Machine-learning estimates, not calculations

estimated r2SCAN+rVV10 predicts that a rhombohedral Sr₂NBr(0001)/rhombohedral RbSmS₂(11-20) stack has a work per unit area to separate the interface into two free surfaces of 0.52 J m-2.